Every entry in this file is a machine-learned estimate of what the listed functional would return, not a calculated or measured result. Some random noise has been added.

The ML-predicted DFT-HSE06 data give the E_bind (neutral defects, > 0 is attractive) for copper in an interstitial position paired with phosphorus on the zinc site in cubic ZnS as 2.19 eV.
Modelling a vacancy–silver defect pair (Va$_\text{O}$–Ag$_\text{i}$) in zircon-type ZrSiO$_{4}$ with ML-predicted DFT-HSE06, one finds that the binding energy (positive if they attract) (between neutral defects) is 3.6 eV.
Estimated binding energy (positive if they attract) (between neutral defects) for the Be$_{\mathrm{Sr}}$–Nb$_{\mathrm{i}}$ complex in antiferrodistortive strontium titanate (ML-predicted DFT-HSE06): about 3.67 eV.
We report the ML-predicted DFT-HSE06 binding energy E_b for neutral pair from neutral constituents (energy cost of separating the pair) for the (Br_O–Si_Al) defect complex in theta-aluminium oxide as 0.0 eV.
In this work, the binding energy (positive if they attract) (between neutral defects) for the complex formed by a C-site vacancy and a substitutional Au impurity at the Si site in 4H-SiC (P6₃mc) at the ML-predicted DFT-HSE06 level is 5.84 eV.
If ML-predicted DFT-HSE06 is used for the 1NN complex of one tellurium atom in place of a host Se atom with the hydrogen adatom in 1L WSe2 (remark: all defects neutral), the resulting defect-pair binding energy is -0.27 eV.
The pair binding energy (neutral pair from neutral constituents, energy cost of separating the pair) that ML-predicted DFT-HSE06 assigns to the complex formed by arsenic-site oxygen and aluminum-site scandium (OAs–ScAl) in zincblende AlAs (F$\bar{4}$3m) is 0.97 eV.
The short answer is that the ML-predicted DFT-HSE06 binding energy (positive if they attract) (between neutral defects) for a substitutional Sb impurity at the O site neighboring a substitutional Te impurity at the O site (Sb_{O}–Te_{O}) in hexagonal lanthanum oxide is about 0.02 eV.
Checked the ML-predicted DFT-HSE06 binding energy (neutral pair from neutral constituents, energy cost of separating the pair) for Zr on Ca's site next to interstitial Ni in CaF2 (Fm-3m) and got 0.8 eV.
The table lists the ML-predicted DFT-HSE06 binding energy (positive if they attract) (between neutral defects) for a defect pair of an interstitial Sc atom and a Hf substitutional on Mo (Sc$_\text{i}$–Hf$_\text{Mo}$) in 2H-molybdenum disulphide (#194) as 1.6 eV.
This section concerns an O vacancy paired with Zr-site Mn in monoclinic ZrO<sub>2</sub> (#14), whose binding energy (positive if they attract) (between neutral defects) in ML-predicted DFT-HSE06 is 3.82 eV.
For the Bi$_\text{O}$-Zn$_\text{Be}$ complex in bromellite (BeO), the association energy (neutral pair from neutral constituents, energy cost of separating the pair) at the ML-predicted DFT-HSE06 level of theory is -0.3 eV.
For the binding energy (positive if they attract) (between neutral defects) of a nearest-neighbor Cr(i)–Mo(i) pair in zinc-blende GaAs (#216), ML-predicted DFT-HSE06 yields 1.6 eV.
ML-predicted DFT-HSE06 complex binding energy (neutral pair from neutral constituents, positive = bound) for Cl on S's site next to N on S's site in 2H-WS2 (P63/mmc): about 1.86 eV.
Within ML-predicted DFT-HSE06, the binding energy (positive if they attract) (between neutral defects) for Te on O's site next to interstitial Nb in rutile GeO2 (P42/mnm) comes to -0.46 eV.
ML-predicted DFT-HSE06 pair binding energy for neutral pair from neutral constituents (energy cost of separating the pair) for As on O's site next to Cr on Be's site in wurtzite BeO (P63mc): 7.2 eV.
